Ba$_2$PdO$_4$ (Pbam), (1 1 0)-oriented surface | ML-DFT-r2SCAN | valence band maximum below the vacuum level 2.36 eV
LiZnAsO4·H2O (Pna21) | ML-DFT-r2SCAN | bulk modulus K 37.9 GPa
CdGaAsSe (R3m) | ML-r2SCAN+rVV10 | conduction-band effective mass 0.066 m_0
PbTiO$_3$/LaAl$_x$Lu$_{1-x}$O$_3$ (x = 0.75) heterojunction on a (001) SrZr$_{0.5}$Sn$_{0.5}$O$_3$ substrate | an ML model of a dielectric-dependent hybrid with spin–orbit coupling (remark: this method failed a lab check) | conduction band offset ΔE$_c$ (positive if lower in PbTiO$_3$) 2.77 eV
cubic SrZrO$_3$ (100) covered by tetragonal SrO$_2$ (001) | ML-r2SCAN+rVV10 (remark: this method failed a lab check) | W$_{sep}$ 0.93 J/m^2
MnSnS3 (Pnma), V on Mn's site | ML-r2SCAN+rVV10 with HSE06 band edges (remark: further charges may be stable) | E(0/−) - E$_{VBM}$ 0.54 eV
In$_{0.375}$Ga$_{0.625}$As$_{0.5}$P$_{0.5}$/GaAs heterojunction on a (001) GaSb substrate | ML-HSE06 with spin–orbit coupling (remark: this method failed a lab check) | valence band offset ΔE$_v$ (positive if lower in GaAs) -0.20 eV
CaPO$_3$F·2H$_2$O (P$\bar{1}$) | ML-r2SCAN+rVV10 | conduction-band effective mass 0.54 m_0
NbTiO$_4$ (Pbcn) | ML-DFT-r2SCAN | formation energy -3.08 eV per atom
LiNdGeO4 (Pbcn), Li on Nd's site, in the growth that favours it most | ML-r2SCAN with HSE06 band edges (remark: further charges may be stable) | formation energy with the Fermi level at midgap 1.66 eV
GaAl/a-ZrO$_2$ interface | ML-DFT-r2SCAN (remark: a learned potential made the glass) | unrelaxed work of separation 1.76 J/m^2
Rb$_4$Zn$_2$SiGe (Pm) | ML-DFT-r2SCAN | conduction-band effective mass 0.67 m_0